# Approximate values from a learned model

orthorhombic Cs3In2BiAs2 (space group Aea2)
functional: ML-HSE06
predicted band-gap energy: 0.8 eV